| Compound | Symmetry | System | Method | Remark | Result |
|---|---|---|---|---|---|
| O₂₀P₃Ta₄V | P1̄ | - | ML-TASK | - | estimated band gap 2.44 eV |
| Ir₂MgNb | I4/mmm | - | ML-DFT-r2SCAN | - | bulk modulus 224 GPa |
| AuBPd₄(311̄) surface | C2/c | - | ML-DFT-r2SCAN | - | WF 4.98 eV |
| Nb₀.₅₃Ti₀.₃₃Sc₀.₁₁Zr₀.₀₃O₂.₂₁ glass | - | - | ML-r2SCAN+rVV10 | a learned potential made the glass | mass density 4.32 g/cm3 |
| AgInTe₂(110) grown on SnTe(110) | - | - | ML-r2SCAN+rVV10 with HSE06 band edges | - | VBM of AgInTe₂ relative to SnTe -0.71 eV |
| O₄Tl₄Zr | P42₁2 | - | ML-DFT-r2SCAN | - | bulk modulus 22.6 GPa |
| AlHfNiPt | F4̄3m | - | ML-DFT-r2SCAN | - | modulus of rigidity 31.0 GPa |
| Tc7Fe6 | R-3m | - | ML-DFT-r2SCAN | - | bare plasma frequency ωpl 2.22 eV |
| Fm-3m SrTe(100) on Pnma NaMgF3(001) | - | - | ML-r2SCAN+rVV10 | this method failed a lab check | separation work 0.55 J m-2 |
| β-AlₓIn₁₋ₓGaO₃ (x = 0.5)/β-(AlₓGa₁₋ₓ)₂O₃ (x = 0.25) on a (001) β-Al₀.₇₅In₀.₅Ga₀.₇₅O₃ substrate | - | - | an ML model of a dielectric-dependent hybrid + spin-orbit coupling | this method failed a lab check | VBM of β-Al₀.₅In₀.₅GaO₃ relative to β-Al₀.₅Ga₁.₅O₃ 0.11 eV |
| Al₃Ru₂Ta(011̄1) surface | P3̄m1 | - | ML-DFT-r2SCAN | - | WF 4.33 eV |
| Sb₀.₃₇Se₀.₄₇S₀.₁₆ glass | - | - | ML-DFT-HSE06 | a learned potential made the glass | estimated electronic band gap ignoring tail states 1.88 eV |
| Ca₂Hf₃Te₈ | C2/m | - | ML-DFT-r2SCAN | - | modulus of rigidity 16.1 GPa |
| BaY6Ge3B6O24F2 | P3m1 | - | ML-DFT-r2SCAN | - | electron effective mass 0.69 m_0 |
| B₂CuO₄ | P1̄ | neutral oxygen vacancy (VO), O-rich limit | ML-DFT-r2SCAN | - | defect formation enthalpy ΔHf 4.00 eV |
| CaCdO₃ | P2₁/c | - | ML-DFT-HSE06 | - | estimated band gap 3.44 eV |
| Nb₄N₅–InGaP₂(110) interface | - | - | ML-DFT-r2SCAN | - | interfacial energy per unit area (γ_int) 1.63 J m-2 |
| La₂NbO₅ | P1 | - | ML-r2SCANh | - | ε_inf 4.75 |
| VPd3 on CdSe(0001) | - | - | ML-DFT-r2SCAN | - | interfacial energy per unit area (γ_int) 0.65 J m-2 |
| Si₀.₆₅Al₀.₃Sc₀.₀₅O₁.₈₂ glass | - | - | ML-DFT-r2SCAN | a learned potential made the glass | energy of formation -2.99 eV per atom |
| AgCu3Ti4O12 | Im-3 | (211) surface | ML-DFT-r2SCAN | - | surface energy 1.11 J m-2 |
| F₄GeOSr | P2₁ | - | ML-r2SCAN+U | without LO-TO splitting | highest Γ-point phonon frequency 794 1/cm |
| amorphous Te52Si29N19 oxide | - | - | ML-r2SCAN with HSE06's shift | a learned potential made the glass; this method failed a lab check | estimated optical band gap Eg from the Tauc plot 3.75 eV |
| ZrZn–ZnO(0001) interface | - | - | ML-r2SCAN with HSE06 band edges | this method failed a lab check | electron Schottky barrier -0.69 eV |
| CdP₂(100) grown on MgB₇(011) | - | - | ML-r2SCAN+rVV10 with HSE06 band edges | - | VBM of CdP₂ relative to MgB₇ -0.24 eV |
| InVO₄(010) grown on Bi₂In₄S₉(001) | - | - | ML-r2SCAN+rVV10 with HSE06 band edges | - | VBM of InVO₄ relative to Bi₂In₄S₉ -2.24 eV |
| InₓGa₁₋ₓSb (x = 0.4375)/InₓAl₁₋ₓSb (x = 0.375) on a (001) In₀.₂₅Al₀.₇₅Sb substrate | - | - | ML-HSE06 + spin-orbit coupling | this method failed a lab check | CBM of In₀.₃₇₅Al₀.₆₂₅Sb relative to In₀.₄₃₇₅Ga₀.₅₆₂₅Sb 0.73 eV |
| InₓAl₁₋ₓSb (x = 0.0625)/In₀.₉₃₇₅Ga₀.₀₆₂₅As₀.₁₈₇₅P₀.₈₁₂₅ on a (001) GaSb substrate | - | - | ML-HSE06 + spin-orbit coupling | this method failed a lab check | CBM of In₀.₉₃₇₅Ga₀.₀₆₂₅As₀.₁₈₇₅P₀.₈₁₂₅ relative to In₀.₀₆₂₅Al₀.₉₃₇₅Sb -1.05 eV |
| LaO₄Sb | P2₁/c | - | ML-DFT-r2SCAN | - | isotope-pure κph at T = 300 K, averaged over directions (BTE, r2SCAN) 3.4 W/mK |
| ZnGe2O5 | Cmce | - | ML-r2SCANh | without LO-TO splitting | highest Γ-point phonon frequency 895 1/cm |
| Fe(110) deposited on polar orthorhombic hafnia-structured HfO₂(210) | - | - | ML-r2SCAN+rVV10 with HSE06 band edges | - | electron Schottky barrier 2.33 eV |
| Ge₂Hf(112̄1) surface | P6₂22 | - | ML-BEEF-vdW, on RPBE's structures | - | BEEF-vdW-computed energy of adsorption for CO -1.34 eV |